Surrogate-model predictions

According to surrogate HSE06, a Zn_Al substitution paired with a Cl_i interstitial in α-Al2O3 in R-3c (remark: shallow levels aren't counted) has a transition level below conduction band (+1/0) of 7.13 eV.